Estimates, from a fitted model

Table. ML-estimated band gap [eV].
Ag2 Ce1 Ge1 S4 = 2.0
aluminium iodate (P6_3, hexagonal) = 4.2
N1 Na1 Zn1 = 1.4
Co1 La4 S10 Sb2 = 1.1
Mg1 N2 Sr1 Zn1 = 2.2
Tl2Ga2Ag2Te6S = 0.69
Ba1.724H2.447Cl0.45I0.55 = 3.2
Nb1 O7 Rb1 W2 = 1.1
Rh0.335Ir0.335Se2 = 0.61
Ba2YAlS5 = 3.5
O25 P6 Pb3 S2 = 5.0
Li0.7Zn0.2In0.3Ge1.8N3 = 3.2
Ba2 In1 O5 Sb1 = 3.1
TlBi5Se8 = 0.39
H4 Hg1 O2 Rb2 Se2 = 2.3
Ca4Nb8S15 = 1.1
O6 S1 Sn3 = 3.1
Se0.9603Te0.0297Ag1.02As0.99 (P4/nmm, tetragonal) = 0.71
RuS1.85Se0.1 = 1.3
KAlSiS4 = 4.3
Al4 B14 Mg6 O33 (P-1, triclinic) = 8.2
InGa2S4 = 2.8
Bi1 Na3 O3 = 3.1
Lu0.94Fe0.06N = 1.7
Rb4CuSn3I12 = 1.5
Ag2 S4 Sn1 Tl2 = 1.9
Ga0.8In0.2As0.28Sb0.72 = 0.56
Ag1 Cl2 I1 Rb2 = 3.5
K3La0.8Nd0.2Br6 = 5.0
Ba3Ir2S7F1.6Br0.4 = 1.4
Cs2 Sb2 Sn3 Te10 = 0.75
Al1.92Bi0.08Ge3O9 = 5.3